| crystal | space group | case | theory | remark | result |
|---|---|---|---|---|---|
| ZrMoN2 | Pnma | - | ML-r2SCAN | - | estimated band-gap energy 0.00 eV |
| ScGeTe3 | R-3 | - | ML-r²SCAN+D4 | - | G 15.3 GPa |
| BaSb3(NbO3)4 | R32 | - | ML-HSE06 | - | estimated band-gap energy 0.00 eV |
| (1 1 0)-oriented Gd3Ga5O12 garnet surface | - | - | ML-r2SCAN | - | surface energy σ 1.87 J/m2 |
| (1 1 2)-oriented Li8MgGe surface | P4/nmm | - | ML-r2SCAN | - | surface energy σ 0.58 J/m2 |
| CuBe3S4 | Pmn2_1 | - | ML-HSE06 | - | estimated band-gap energy 0.00 eV |
| Na2CaPbBr4Cl2 | P1 | - | ML-r²SCAN+rVV10 | - | effective mass of holes 1.98 m_0 |
| AlSCl | P21/m | - | ML-HSE06 | - | electronic dielectric constant 3.59 |
| ordered Mg3Al3.5Ga1.5P2N5 | C2 | - | ML-r2SCAN | - | static dielectric constant ε0 9.9 |
| Pt3Sn(111)/SnO monolayer junction | - | - | ML-r²SCAN+rVV10 with HSE06 band edges | this method failed a lab check | ΦBn 1.53 eV |
| Zn3Mo2O9 | P21/m | interstitial Bi | an ML model of the study of a defect (r²SCAN, against HSE06's band edges) | further charges may be stable | defect formation energy (DFE) with EF at the center of the band gap, under defect-favoring growth conditions 2.41 eV |
| non-crystalline hafnium zirconium strontium oxide (Hf0.6Zr0.25Sr0.15O1.85) | - | - | ML-r²SCAN+rVV10 | a learned potential made the glass | formation energy E_f -3.68 eV atom⁻¹ |
| Zn0.875Mg0.125O/Al0.9375In0.0625N heterojunction grown on Mg0.125Zn0.875O(10−10) | - | - | ML-HSE06 with spin–orbit coupling | this method failed a lab check | conduction band offset of In0.0625Al0.9375N with respect to Mg0.125Zn0.875O 1.03 eV |
| ScAl9Cu3Rh | Cmcm | - | ML-r2SCAN | - | intraband plasma frequency 3.88 eV |
| β-In0.5Al0.5GaO3/β-Ga1.25Al0.75O3 heterojunction grown on β-AlGaO3(−201) | - | - | an ML model of a dielectric-dependent hybrid with spin–orbit coupling | this method failed a lab check | conduction band offset of β-Al0.75Ga1.25O3 with respect to β-Al0.5In0.5GaO3 0.63 eV |
| C5H11NO2S | C2/c | 300 K | ML-r2SCAN | - | isotopically pure lattice thermal conductivity 1.57 W/m-K |
| Sc<sub>2</sub>Ti<sub>2</sub>O<sub>7</sub> | C2/m, #12 | Na-on-Sc substitution | an ML model of the study of a defect (r²SCAN, against HSE06's band edges, with one trapped carrier's self-interaction removed) | further charges may be stable | defect formation energy (DFE) with EF at the center of the band gap, under defect-favoring growth conditions 1.46 eV |
| In0.25Al0.125Ga0.625As/Ga0.5625Al0.4375As heterojunction grown on Ge(110) | - | - | ML-HSE06 with spin–orbit coupling | this method failed a lab check | conduction band offset of Al0.4375Ga0.5625As with respect to In0.25Al0.125Ga0.625As 0.40 eV |
| non-crystalline Zr38.2Al1.2O25.5N35.2 | - | - | ML-r²SCAN+rVV10 | a learned potential made the glass | gravimetric density 5.53 g/cm3 |
| Ag(100)/PtS2 monolayer junction | - | - | ML-r²SCAN+rVV10 with HSE06 band edges | this method failed a lab check | ΦBn 0.82 eV |
| β-AlGaO3/β-Al0.5In0.25Ga1.25O3 heterojunction grown on β-In0.5Ga1.5O3(001) | - | - | an ML model of a dielectric-dependent hybrid with spin–orbit coupling | this method failed a lab check | valence band offset of β-AlGaO3 with respect to β-Al0.5In0.25Ga1.25O3 -0.12 eV |
| K6FeSi8 | P-1 | N at the Si position (N(Si)) | ML-r2SCAN | further charges may be stable | (+1/0) CTL above the VBM 0.73 eV |
| hexagonal Pd2Si(0001) deposited on tetragonal Ga2AsP(112) [zincblende (110)], fit 3 | - | - | ML-r²SCAN+rVV10 | this method failed a lab check | W_sep 1.62 J/m2 |
| Ca2GeO4 | Pbam | H at the O position (H(O)) | ML-r²SCAN with HSE06 band edges | further charges may be stable | (+1/0) CTL above the VBM 4.10 eV |